Approximate values from a learned model.

- SbAsTe₃ (space group C2/m, #12), (201) facet, from the bulk band edges: ML-HSE06 ionization energy 4.85 eV
- BaZn2Si2O7 (space group Pnma), (112) surface, from the bulk band edges: ML-r2SCAN ionization energy 7.09 eV
- K3Nd(NbO4)2 (space group P21), (001) surface, from the bulk band edges: ML-HSE06 (remark: 4f levels left out) ionization energy 6.40 eV
- Sr₂SbIrO₆ (space group P2₁/c, #14), (010) facet, from the bulk band edges: ML-HSE06 ionization energy 5.55 eV